Calculated results with some random noise added

[approximate HSE06] 4H-SiC, complex of gallium on the silicon site and magnesium substituting for silicon: binding energy associated with Ga_Si(-1) + Mg_Si(-1) → Ga_Si–Mg_Si(-2) = -0.24 eV